Surrogate-model predictions

Task: estimate the ML-r2SCAN+rVV10 result for Im-3m Ir3Ge7(100) on Fm-3m InTe(100).
Answer: work of separation W_sep 1.13 J m⁻²

Task: estimate the ML-r2SCAN+rVV10 result for ScPd3(100) deposited on ZnGa2Se4(100) (remark: this method failed a lab check: work of separation).
Answer: work of separation W_sep 1.66 J m⁻²

Task: estimate the ML-r2SCAN+rVV10 result for Ccce AuSn4(010) on P63/mmc Nb2GaC(0001).
Answer: work of separation W_sep 3.29 J m⁻²

Task: estimate the ML-r2SCAN+rVV10 result for Cu(001) on YF3(010) (β-YF3 structure) (remark: this method failed a lab check: a work of adhesion's change between two substrates).
Answer: work of separation W_sep 0.43 J m⁻²

Q: What does ML-r2SCAN+rVV10 give for DyH2(110) deposited on Pt2Ge3(100)?
A: The work of separation W_sep is 2.12 J m⁻².

Task: estimate the ML-r2SCAN+rVV10 result for In(101) on Li2SiO3(100) (lithium metasilicate structure) (remark: this method failed a lab check: a work of adhesion's change between two substrates).
Answer: work of separation W_sep 0.3 J m⁻²

Task: estimate the ML-r2SCAN+rVV10 result for Ti5Te4(100) deposited on Nb5Si3(101).
Answer: work of separation W_sep 1.79 J m⁻²

Task: estimate the ML-r2SCAN+rVV10 result for Mg3NF3(100) deposited on Ba2ZnO3(001).
Answer: work of separation W_sep 0.99 J m⁻²

Task: estimate the ML-r2SCAN+rVV10 result for C2/c Cu6Sn5(100) on I-43d Sc4C3(110) (remark: this method failed a lab check: work of separation).
Answer: work of separation W_sep 2.4 J m⁻²

Q: What does ML-r2SCAN+rVV10 give for CaTiO3(010) deposited on NaN3(01-12)?
A: The work of separation W_sep is 0.72 J m⁻².

Q: What does ML-r2SCAN+rVV10 give for BaF2(110) deposited on Ca2Si(011)?
A: The work of separation W_sep is 1.05 J m⁻².

Task: estimate the ML-r2SCAN+rVV10 result for WN(0001) deposited on Ti(10-11).
Answer: work of separation W_sep 7.13 J m⁻²

Q: What does ML-r2SCAN+rVV10 give for Fm-3m Ca(111) on R3m ZrCl2(0001) (remark: this method failed a lab check: work of separation)?
A: The work of separation W_sep is 0.33 J m⁻².

Q: What does ML-r2SCAN+rVV10 give for Pt5Se4(001) deposited on Cu2S(101) (remark: this method failed a lab check: work of separation)?
A: The work of separation W_sep is 0.77 J m⁻².

Task: estimate the ML-r2SCAN+rVV10 result for TiRu(100) deposited on PtTe2(0001).
Answer: work of separation W_sep 2.2 J m⁻²

Task: estimate the ML-r2SCAN+rVV10 result for Sb2Te2Se(0001) deposited on YScO3(110).
Answer: work of separation W_sep 0.35 J m⁻²